Estimated by a model fitted to DFT

ML-r2SCAN+rVV10 gives cubic YMg(111) deposited on orthorhombic BaPd(010) a work of separation of 1.49 J m-2.